ML-r2SCAN predicts that Cu$_{9}$Mn$_{4}$Sc$_{3}$ (R$\bar{3}$m) has a bulk resistivity at room temperature of 45.6 uOhm cm.
ML-HSE06 predicts that RhGa$_{2}$V$_{3}$O$_{12}$ (Pnma) has a predicted bandgap energy of 3.11 eV.